Q: What does ML-r²SCAN give for a Re contact to β-Ga$_2$O$_3$(010)?
A: The specific interfacial energy is 2.42 J/m^2.